Properties predicted by machine learning for possibly hypothetical materials

With ML-r2SCAN, we obtain for Rb2ZrBi2 [Ibam] a static dielectric constant of 12.7.